Surrogate-model predictions

Formula	Functional	Remark	Work of separation [J m-2]
TaN (110) (rock salt type)–Mg (0001) interface	estimated r²SCAN+rVV10	this method has passed no lab check, and failed one on pairs that react	2.5
P6/mmm AlB2(0001) on Fm-3m ZrB12(111)	estimated r²SCAN+rVV10	-	4.8
Zr(0001) on V-ended V3Si(111) (A15 structure)	estimated r²SCAN+rVV10	this method has passed no lab check, and failed one on pairs that react	4.1
Mg (10-10)/Ta (100)	estimated r²SCAN+rVV10	-	2.5
MnO₂ (100)/GeSe (100)	estimated r²SCAN+rVV10	-	0.6
HfRu (100)/Nb₂C (100)	estimated r²SCAN+rVV10	-	5
C2/m TaAs2(20-1) on Cmcm Hf3AlN(010)	estimated r²SCAN+rVV10	-	3.8
Fm-3m Cu(100) on I4mm Pb2ZrTiO6(110) [perovskite (100)]	estimated r²SCAN+rVV10	this method failed a lab check: work of separation	1.4
Pnma Pt2Ge3(100) on P63mc BeO(10-10)	estimated r²SCAN+rVV10	this method failed a lab check: work of separation	0.8
Cu (111)/NiAl (111)	estimated r²SCAN+rVV10	-	3.4
Bi₂Ru₂O₇ (111)/RbNdSe₂ (0001)	estimated r²SCAN+rVV10	this method failed a lab check: work of separation	0.5
Cu (100)/ZrSi₂ (010)	estimated r²SCAN+rVV10	-	4.2